According to ML-r2SCAN+rVV10, Mn2HfSe4 in Pbam, orthorhombic (remark: without LO-TO splitting) has a highest-frequency Γ mode without LO–TO splitting of 241 cm^-1.

At the ML-r2SCAN+U level, Nd2NiMnO6 in C2/m, monoclinic (remark: without LO-TO splitting) shows a highest-frequency Γ mode without LO–TO splitting of 656 cm^-1.

At the ML-r2SCAN+U level, ThB2O5 in P21/c, monoclinic (remark: without LO-TO splitting) shows a highest-frequency Γ mode without LO–TO splitting of 1186 cm^-1.

At the ML-r2SCAN level, Sc2Ta3N7 in P-421m, tetragonal (remark: without LO-TO splitting) shows a highest-frequency Γ mode without LO–TO splitting of 847 cm^-1.

At the ML-r2SCAN+U level, BaCo4F12 in C2/m (remark: without LO-TO splitting) shows a highest-frequency Γ mode without LO–TO splitting of 578 cm^-1.

At the ML-r2SCAN level, Cu2MgSnSe3S in P1 (remark: without LO-TO splitting) shows a highest-frequency Γ mode without LO–TO splitting of 335 cm^-1.

At the ML-r2SCAN level, CaCu(SO4)2 in P-1, triclinic (remark: without LO-TO splitting) shows a highest-frequency Γ mode without LO–TO splitting of 1217 cm^-1.

At the ML-r2SCAN+rVV10 level, CsNdS2 in R-3m (remark: without LO-TO splitting) shows a highest-frequency Γ mode without LO–TO splitting of 263 cm^-1.

At the ML-r2SCAN level, C7H17EuO11 in C2/m, monoclinic (remark: without LO-TO splitting) shows a highest-frequency Γ mode without LO–TO splitting of 3626 cm^-1.

According to ML-r2SCAN, Fe5Pt3 in I4/mmm, tetragonal (remark: without LO-TO splitting) has a highest-frequency Γ mode without LO–TO splitting of 274 cm^-1.

According to ML-HSE06, Sr2Ti3O8 in Cmmm, orthorhombic (remark: without LO-TO splitting) has a highest-frequency Γ mode without LO–TO splitting of 818 cm^-1.

According to ML-r2SCAN+rVV10, Mg3Si4Sn2Hg3As12 in P21 (remark: without LO-TO splitting) has a highest-frequency Γ mode without LO–TO splitting of 405 cm^-1.

At the ML-r2SCAN+rVV10 level, TiS2 in R-3m, rhombohedral (remark: without LO-TO splitting) shows a highest-frequency Γ mode without LO–TO splitting of 375 cm^-1.

At the ML-r2SCAN+U level, Dy2CoMnO6 in P21/c, monoclinic (remark: without LO-TO splitting) shows a highest-frequency Γ mode without LO–TO splitting of 637 cm^-1.

According to ML-r2SCAN, BaCuPd2F8 in P-1, triclinic (remark: without LO-TO splitting) has a highest-frequency Γ mode without LO–TO splitting of 529 cm^-1.

At the ML-r2SCANh level, MgZrN2 in P4bm, tetragonal (remark: without LO-TO splitting) shows a highest-frequency Γ mode without LO–TO splitting of 685 cm^-1.

At the ML-r2SCAN level, AgBiTeO6 in P-31c, trigonal (remark: without LO-TO splitting) shows a highest-frequency Γ mode without LO–TO splitting of 611 cm^-1.

According to ML-r2SCAN, LaYIr2O7 in Pmm2, orthorhombic (remark: without LO-TO splitting) has a highest-frequency Γ mode without LO–TO splitting of 679 cm^-1.

At the ML-r2SCAN+rVV10 level, MgCuP in Pnnm, orthorhombic (remark: without LO-TO splitting) shows a highest-frequency Γ mode without LO–TO splitting of 355 cm^-1.

At the ML-r2SCAN level, Li2Cu2ZrSe4 in C2/m, monoclinic (remark: without LO-TO splitting) shows a highest-frequency Γ mode without LO–TO splitting of 329 cm^-1.

According to ML-r2SCAN+rVV10, MgBe3Zn12Te12Se4 in P-1, triclinic (remark: without LO-TO splitting) has a highest-frequency Γ mode without LO–TO splitting of 481 cm^-1.

According to ML-r2SCAN, Ra2GeO4 in P2, monoclinic (remark: without LO-TO splitting) has a highest-frequency Γ mode without LO–TO splitting of 756 cm^-1.

At the ML-r2SCAN level, Cu2ZnGeSe2S2 in Fmm2 (remark: without LO-TO splitting) shows a highest-frequency Γ mode without LO–TO splitting of 342 cm^-1.

At the ML-r2SCANh level, Mg3VO4 in P63/mmc (remark: without LO-TO splitting) shows a highest-frequency Γ mode without LO–TO splitting of 658 cm^-1.